Estimates, from a fitted model

# ML-estimated formation enthalpy [eV/atom]; ML-estimated shear modulus [GPa]; ML-estimated melting point [K]; ML-estimated Youngs modulus [GPa]; ML-estimated Debye temperature [kelvins]
Ca0.3La1.2Nd0.05Ba1.45Cu3O6.4: -2.2 58 1672 147 382
MnTlBr3 (manganese thallium bromide): -1.1 9.5 739 24.1 135
CsCdI3 (cesium cadmium iodide): -1.2 6.6 709 17.3 106
Si3O4: -2.7 53 1208 128 598
GeBi: 0.00 21.1 579 56 165
In3I10C: -0.33 5.9 501 15.3 101
Nb0.02Ni0.98O: -1.3 89 2168 227 592
Cs3Fe2Re3Se13S: -0.60 10.7 986 27.2 148
Ti2O (titanium oxide) (space group Pn-3m): -1.9 105 2352 264 613
TiMnSe4 (titanium manganese selenide): -0.9 22.6 1184 54 228
Rb3AgTe2 (rubidium silver telluride): -1.0 6.3 955 16.8 118
SiN: -1.2 78 1840 189 672
CsAuCl4 (cesium gold chloride) (space group P21/c): -1.1 4.89 552 13.1 112
Cd2Sn: -0.01 16.3 522 43.3 176
FePt2Br6 (iron platinum bromide): -0.51 9.4 680 24.1 135
Nd2Se2O: -2.8 35.4 1828 91 255
BrH4Ga(SO4)2: -1.4 15.5 604 38.5 317
YbCe2Ti4H3O15: -3.1 65 1643 171 478
intermetallic Sn2Pd5: -0.56 51 1453 148 274
CuF (copper fluoride) (space group P42/ncm): -1.2 13.3 865 34.9 224
intermetallic NiAg: 0.15 45.6 1286 126 291
Ti2Al9Ga3MoO24: -3.0 100 1865 269 728
Tb2SSe2: -2.2 33.5 1827 86 248
intermetallic V5Ir: -0.32 85 1999 223 419
Cr2NiIr5: -0.14 170 2095 425 407
intermetallic NiPb: -0.04 37.3 1084 102 212
Li4.95Cr0.05TeO6: -2.0 53 1322 129 579
ScC3O10: -1.4 11.5 595 28.3 310
Zn0.2AsCu0.8H4O5.5: -1.2 23.5 750 63 396
TmP (thulium phosphide): -1.7 66 2935 156 345
Cs3Er3BiI9Cl6: -1.7 6.4 894 16.5 110
Zn2MoO4 (zinc molybdenum oxide): -1.9 52 1550 143 427